According to ML-r2SCAN with HSE06 band edges, the AlN(000-1)–HfPd$_3$ interface (remark: this method failed a lab check) has an n-type Schottky barrier of 2.5 eV. At the ML-r2SCAN+rVV10 with HSE06 band edges level, a film of Pnma TiSi(210) on I-4 ZnAl$_2$Se$_4$(100) (remark: this method failed a lab check) shows an n-type Schottky barrier of 1.4 eV.